Machine-learning estimates, not calculations

- Y$_4$C$_5$(110)/Rh(110) stack: ML-predicted r2SCAN+rVV10 work of separation (WoS) 3.48 J m-2
- Ca(001) on a Mg-terminated MgB$_2$(0001) substrate: ML-predicted r2SCAN+rVV10 (remark: this method has passed no lab check, and failed one on pairs that react) interfacial cleavage energy 1.24 J m-2
- Ti$_8$Se$_3$(001)/FeNi(001) stack: ML-predicted r2SCAN+rVV10 work of separation (WoS) 3.42 J m-2
- CoSi$_2$(110)/ZrCoBi(110) stack: ML-predicted r2SCAN+rVV10 (remark: this method failed a lab check: work of separation) work of separation (WoS) 2.73 J m-2